Properties predicted by machine learning for known or invented materials (not simulated directly).

ML-hybrid DFT (HSE06) run on Ba2Sr2CaZr5O15 in Amm2 finished: predicted E_gap = 4.87 eV
ML-G0W0 with spin-orbit coupling run on Sr4Mg7BeO12 in Immm finished: predicted E_gap = 5.85 eV
ML-hybrid DFT (HSE06) run on Sn₄As₂Pd₄O₁₇ in R32, rhombohedral finished: predicted E_gap = 1.38 eV
ML-hybrid DFT (HSE06) run on ZnV₂Te₂O₁₀ in P-1, triclinic finished: predicted E_gap = 3.28 eV
ML-GW (G0W0 from HSE06) run on Cd₃BeS₄ in P-43m, cubic finished: predicted E_gap = 3.36 eV
ML-hybrid DFT (HSE06) run on Na₂BiAlO₄ in P3₁21, trigonal finished: predicted E_gap = 4.07 eV
ML-hybrid DFT (HSE06) run on La₆PTe₃S₂ in C2/m, monoclinic finished: predicted E_gap = 0.00 eV
ML-hybrid DFT (HSE06) run on Y2Mg2(CN2)N2 in R-3m finished: predicted E_gap = 2.30 eV
ML-hybrid DFT (HSE06) run on Y3Nb5Sb3Te4 in C2/m finished: predicted E_gap = 0.00 eV
ML-hybrid DFT (HSE06) run on KNaWMo2O10 in P212121 finished: predicted E_gap = 4.50 eV
ML-hybrid DFT (HSE06) run on SrGeI₄ in P2/m, monoclinic finished: predicted E_gap = 3.24 eV
ML-HSE06+D3 run on ZnAlNOF6 in P3 finished: predicted E_gap = 4.54 eV